Predictions of a model fitted to DFT for materials that may not exist

| compound | space group | case | method | isotopically pure lattice thermal conductivity [W/(m K)] |
|---|---|---|---|---|
| FrCs7Na4Tl4Cl16 | P2/m, monoclinic | T/K = 300 | ML-r²SCAN+rVV10 | 0.39 |
| Dy3BeCrS7 | P63, hexagonal | T/K = 300 | ML-r2SCAN | 2.19 |